Surrogate-model predictions

monoclinic HfO2 in P21/c, complex of Mo substituting for Hf and a Cu interstitial | ML-estimated HSE06 (remark: shallow levels aren't counted) | transition level for +3/+2 relative to the VBM 2.37 eV